Learned estimates of DFT results.

* Cu(001)/KTaO3(110) (cubic perovskite type): ML-r2SCAN+rVV10 (remark: this method failed a lab check) interfacial work of separation 0.92 J m-2
* stannite-type CdCu2GeTe4, Cd-site In: ML-HSE06 (remark: further charges may be stable) E(+1/0) - E_VBM 0.69 eV
* Cs2GeO3 (0 1 0) surface (#63): ML-r2SCAN+rVV10 E_vac − E_VBM 3.49 eV
* Nb16B15 (C2): ML-r2SCAN formation energy per atom -0.79 eV per atom
* GaN(000-1) with a PtSn2 overlayer: ML-r2SCAN interface energy per unit area 1.53 J m-2
* In0.25Ga0.75As/InP heterojunction, (001) orientation, at the in-plane lattice constant of In0.875Al0.125As: ML-HSE06 + spin-orbit coupling (remark: this method failed a lab check) conduction-band edge of InP above that of In0.25Ga0.75As 0.34 eV
* amorphous 59.3La2O3-25.9Al2O3-14.8MgO (mol%): ML-r2SCAN+rVV10 (remark: a learned potential made the glass) energy of formation -3.53 eV per atom
* CdSe(11-20) [P63mc] on top of SnSb2Te4(0001) [R-3m]: ML-r2SCAN+rVV10 with HSE06 band edges valence-band edge of CdSe above that of SnSb2Te4 -1.06 eV
* Ca2Fe3Ge5 (#72): ML-r2SCAN electron-phonon resistivity at 300 K 107 μΩ cm
* Pt3Nb gate on amorphous HfO2: ML-r2SCAN (remark: a learned potential made the glass) work of adhesion Wad for rigid separation 2.15 J m-2
* Hf8Nb7TiV8 (#38): ML-r2SCAN estimated band gap Eg 0.00 eV
* AgGa2Te4 (#166): ML-r2SCAN+rVV10 formation energy per atom -0.23 eV per atom
* Ni-doped Au at 650 K: ML-r2SCAN Gibbs free energy of grain boundary segregation -0.17 eV
* AlC2RhZr4 (#38): ML-r2SCAN K0 155 GPa
* Au on AlN(000-1): ML-r2SCAN with HSE06 band edges (remark: this method failed a lab check) n-SBH 4.05 eV
* TiAl(101)/Mo2N(100) (anti-anatase type): ML-r2SCAN+rVV10 (remark: this method failed a lab check) interfacial work of separation 3.79 J m-2